ML-r²SCAN predicts that Li7Y6Co2S4N3 [Fm-3m, #225] has a v_t of 3.76 km s⁻¹.
ML-r²SCAN predicts that SiMoNi2P4 [P-6m2, #187] has a v_t of 4.26 km s⁻¹.
ML-r²SCAN predicts that Cs2NaAg3(CO)6 [P-31m, #162] has a v_t of 1.45 km s⁻¹.
ML-r²SCAN predicts that La5IrSn2 [Cmc21, #36] has a v_t of 1.62 km s⁻¹.
ML-r²SCAN predicts that V2Re2Co2GaAl [P-4m2, #115] has a v_t of 3.31 km s⁻¹.
ML-r²SCAN predicts that HfZr5N4 [C2/m, #12] has a v_t of 3.58 km s⁻¹.
ML-r²SCAN predicts that YSi2Ni2Rh [Pm, #6] has a v_t of 3.41 km s⁻¹.
ML-r²SCAN gives Hf4BiSbAsP [I4/mmm] a v_t of 2.39 km s⁻¹.
ML-r²SCAN gives Li3Pd3Be2 [P4mm] a v_t of 2.63 km s⁻¹.
ML-r2SCAN+rVV10 predicts that SiAs2S5 [Cm] has a v_t of 1.77 km s⁻¹.
ML-r²SCAN gives La4Mg3Ag [P4/mmm, #123] a v_t of 1.93 km s⁻¹.
ML-r²SCAN predicts that Na9Ge2O8(NO3) [P1, #1] has a v_t of 2.96 km s⁻¹.
ML-r²SCAN predicts that CaNb3Ge4 [R-3m] has a v_t of 2.91 km s⁻¹.
ML-r2SCAN+rVV10 predicts that YAs3Te6 [P21/m, #11] has a v_t of 1.43 km s⁻¹.
ML-r²SCAN gives TiIr6Al5 [Immm, #71] a v_t of 2.96 km s⁻¹.
ML-r²SCAN predicts that Ga4Sb2SeS2 [C2/m, #12] has a v_t of 2.23 km s⁻¹.
ML-r²SCAN predicts that La2NiZn6 [P6/mmm, #191] has a v_t of 1.82 km s⁻¹.
ML-r²SCAN predicts that LaYCo9Cu10W3 [Fmmm, #69] has a v_t of 2.51 km s⁻¹.
ML-r2SCAN+U predicts that ZnSc2GeO6 [P-1, #2] has a v_t of 3.48 km s⁻¹.
ML-r²SCAN gives Ca4ScNi2Ag2 [P3m1, #156] a v_t of 1.86 km s⁻¹.
ML-r2SCAN+rVV10 gives C17H11GdO11 [P-1, #2] a v_t of 2.29 km s⁻¹.
ML-r²SCAN gives CrNbVMo [P4mm, #99] a v_t of 2.63 km s⁻¹.
ML-r²SCAN predicts that HfTi2Ge [Cmcm, #63] has a v_t of 3.01 km s⁻¹.
ML-r²SCAN predicts that Gd2Y3Cu4Ge8Mo4 [Pm, #6] has a v_t of 2.97 km s⁻¹.